- amorphous Ge10Sb54Se36: ML-r²SCAN (remark: a learned potential made the glass) static relative permittivity εr 33
- non-crystalline Si0.71La0.29O1.3N0.37: ML-r²SCAN (remark: a learned potential made the glass) static relative permittivity εr 11
- amorphous Ni58Ta26Ga9Zr7 oxide: ML-r²SCAN (remark: a learned potential made the glass) static relative permittivity εr 15
- non-crystalline S61Ge30Si9: ML-r²SCAN (remark: a learned potential made the glass) static relative permittivity εr 9
- non-crystalline As46Se40In14: ML-r²SCAN (remark: a learned potential made the glass) static relative permittivity εr 16
- amorphous Ge47Nb15Se38: ML-r²SCAN (remark: a learned potential made the glass) static relative permittivity εr 21
- amorphous Al86Zr14 oxynitride with 41% N: ML-r²SCAN (remark: a learned potential made the glass) static relative permittivity εr 12
- non-crystalline In2O3-SiO2-Al2O3 (43.8 mol% SiO2 and 12.5 mol% Al2O3, balance In2O3): ML-r²SCAN (remark: a learned potential made the glass) static relative permittivity εr 11